crystal; space group; functional; result
K2LiNiF6; No. 12; ML-r²SCAN+U; ΔE to next VB (same spin) 1.025 eV
YNb2Pt; No. 63; ML-r²SCAN; hyperbolic bandwidth 0.000 eV